Estimated by a model fitted to DFT

AlB2-type yttrium disilicide (10-11)/ZrNi3(10-10) junction
functional: estimated r2SCAN+rVV10
work of separation: 3.48 J/m²

hafnium(0001)/Ta2GaC(0001) junction
functional: estimated r2SCAN+rVV10
work of separation: 5.3 J/m²

tantalum dioxide (110)/chromium(110) junction
functional: estimated r2SCAN+rVV10
work of separation: 2.56 J/m²

P4/nmm LaOF(101) on R-3m RbLuSe2(0001)
functional: estimated r2SCAN+rVV10
work of separation: 0.25 J/m²

bismuth(01-12)/AlGaAs2(100) [zincblende (110)] junction
functional: estimated r2SCAN+rVV10
remark: this method failed a lab check: work of separation
work of separation: 0.74 J/m²

R-3c Ti2O3(11-20) on Fdd2 Y3Ge5(010)
functional: estimated r2SCAN+rVV10
work of separation: 1.3 J/m²

Cmc21 ZrGeTe4(010) on Pnma Sb2Se3(100)
functional: estimated r2SCAN+rVV10
work of separation: 0.32 J/m²

gold(100)/magnesium fluoride (100) junction
functional: estimated r2SCAN+rVV10
remark: this method failed a lab check: work of separation
work of separation: 0.33 J/m²

hexagonal lanthanum(0001)/Ti2Se(100) junction
functional: estimated r2SCAN+rVV10
work of separation: 2.34 J/m²

Ru7B3(0001)/terbium(0001) junction
functional: estimated r2SCAN+rVV10
work of separation: 4.89 J/m²

cobalt(0001) deposited on aluminium diboride-structured magnesium diboride (10−11)
functional: estimated r2SCAN+rVV10
remark: this method has passed no lab check, and failed one on pairs that react
work of separation: 3.96 J/m²

Fm-3m Co2FeAl(110) on I4/mmm SnF4(001)
functional: estimated r2SCAN+rVV10
remark: this method failed a lab check: work of separation
work of separation: 0.65 J/m²

tetragonal yttrium disilicide (001)/triiron silicide (111) junction
functional: estimated r2SCAN+rVV10
work of separation: 3.28 J/m²

Pnma Ni2Si(101) on Cmcm YGe(111)
functional: estimated r2SCAN+rVV10
work of separation: 2.69 J/m²

tantalum arsenide (001)/titanium digermanide (111) junction
functional: estimated r2SCAN+rVV10
work of separation: 3.26 J/m²

I4/mmm In(110) on P4/mmm BaNb7O9(001)
functional: estimated r2SCAN+rVV10
work of separation: 0.78 J/m²

potassium(100)/TiAlN2(001) [rock salt (100)] junction
functional: estimated r2SCAN+rVV10
work of separation: 0.39 J/m²

CaCd2As2(0001)/ruthenium ditelluride (111) junction
functional: estimated r2SCAN+rVV10
work of separation: 0.94 J/m²

KNdTe2(10-14)/titanium trisulfide (10-1) junction
functional: estimated r2SCAN+rVV10
work of separation: 0.58 J/m²

cobalt monogermanide (110)/zirconium(10-11) junction
functional: estimated r2SCAN+rVV10
work of separation: 4.53 J/m²

cubic gallium nitride (111)A/silicon(111) junction
functional: estimated r2SCAN+rVV10
work of separation: 3.4 J/m²

tantalum trisulfide (10-2)/dihafnium silicide (101) junction
functional: estimated r2SCAN+rVV10
work of separation: 2.26 J/m²

CaAgAs(0001)/cubic germanium telluride (111) junction
functional: estimated r2SCAN+rVV10
work of separation: 0.81 J/m²

tantalum disilicide (10-11)/CoSn(0001) junction
functional: estimated r2SCAN+rVV10
work of separation: 4.1 J/m²

niobium phosphide (001)/hexagonal cobalt(10-11) junction
functional: estimated r2SCAN+rVV10
work of separation: 4.36 J/m²

F-43m BeSe(110) on Fm-3m Mg2Ge(110)
functional: estimated r2SCAN+rVV10
work of separation: 0.44 J/m²

YRh2(110)/CaZn2P2(0001) junction
functional: estimated r2SCAN+rVV10
remark: this method failed a lab check: work of separation
work of separation: 2.34 J/m²

magnesium germanium arsenide (110)/aluminum arsenide (110) junction
functional: estimated r2SCAN+rVV10
work of separation: 1.66 J/m²

dimolybdenum carbide (010)/Hf2Ge(112) junction
functional: estimated r2SCAN+rVV10
work of separation: 5.04 J/m²

Pcca BiGaO3(010) on Pnma Sr2Sn(100)
functional: estimated r2SCAN+rVV10
work of separation: 2.01 J/m²

Pm-3m Ti3AlC(110) on P42/mnm MnF2(100)
functional: estimated r2SCAN+rVV10
remark: this method failed a lab check: work of separation
work of separation: 2.61 J/m²

Im-3m Nb(110) on Pm-3n V3Si(100)
functional: estimated r2SCAN+rVV10
work of separation: 4.41 J/m²